Surrogate-model predictions

With estimated HSE06, we obtain for the Hf_Zn-N_O pair in B4 ZnO (remark: shallow levels aren't counted) a +2/+1 thermodynamic level (from VBM) of 0.09 eV.
With surrogate HSE06, we obtain for the nearest-neighbour configuration of a single Li interstitial and one Sn atom in place of a host La atom in rhombohedral LaAlO3 a complex binding energy with E_F at mid-gap of 0.21 eV.
With ML-predicted HSE06, we obtain for Cd interstitial carrying total charge +2 in MgO (rock-salt) a migration barrier of 0.96 eV.
With surrogate r2SCAN, we obtain for Na_Ge–V_Ge pair [-1] in Ge (diamond-cubic) a migration barrier of 1.91 eV.